Estimates, from a fitted model

# ML-estimated refractive index; ML-estimated indentation hardness [GPa]
KIn2Ag2ClO8, 1.77, 2.39
ZnLiF<sub>3</sub>, 1.47, 2.50
V<sub>7</sub>Yb<sub>3</sub>Ca<sub>4</sub>O<sub>26</sub>, 1.90, 6.6
GaBa<sub>4</sub>SbO<sub>8</sub>, 1.97, 6.0
Pt<sub>2</sub>SrBrF<sub>5</sub>, 1.79, 2.46
In<sub>3</sub>Cs<sub>5</sub>F<sub>14</sub>, 1.46, 1.07
NaCuCl3(H2O)2, 1.65, 1.64
MgN<sub>2</sub>H<sub>6</sub>Br<sub>2</sub>, 1.67, 0.95
Sr<sub>2</sub>Rb<sub>2</sub>S<sub>3</sub>O<sub>12</sub>, 1.56, 1.87
CsFeNiF6, 1.53, 3.00
AgBGe<sub>3</sub>O<sub>8</sub>, 1.77, 7.8
Ag2CaS2O8, 1.69, 2.05
Cd3Te1.94IBrO0.06, 2.41, 0.90
Ag3CMnO7P, 1.87, 2.61
Mg<sub>2</sub>K<sub>2</sub>Se<sub>3</sub>O<sub>12</sub>, 1.60, 3.03
Ca3GaAs3, 3.19, 3.86
Ti<sub>2</sub>MnCo<sub>0.1</sub>Ni<sub>0.9</sub>O<sub>6</sub> (R-3, no. 148), 2.40, 7.1
TlTe<sub>4</sub>As<sub>5</sub>Se<sub>2</sub>S<sub>2</sub>, 4.47, 0.85
V<sub>2</sub>IrBaO<sub>8</sub>, 2.16, 5.6
BeS0.6Te0.4, 2.46, 5.4
RhIrBa<sub>2</sub>O<sub>2</sub>F<sub>6</sub>, 1.84, 3.74
As<sub>3</sub>N<sub>5</sub>, 2.38, 5.9
Na<sub>4</sub>LiC<sub>4</sub>ClO<sub>5</sub>, 1.54, 1.81
CaGeSe<sub>2</sub>O, 2.22, 2.92